# Approximate values from a learned model for known or invented materials (not first-principles results)

When PdRuS$_4$(010) surface in Cmmm, orthorhombic is calculated with ML-RPBE, the E$_{ad}$ of H using RPBE is 0.00 eV. When RbAgNpCl$_6$ in P$\bar{3}$1c, trigonal is calculated with ML-r2SCAN+rVV10, the average electron effective mass is 40 m_e. When Y$_{31}$Ca in Pm$\bar{3}$m, cubic is calculated with ML-r2SCAN, the E$_{form}$ is 0.07 eV/atom. We ran ML-r2SCAN on LaMo$_2$(111) surface in Fd$\bar{3}$m, cubic and found that its surface energy per unit area is 1.35 J m⁻².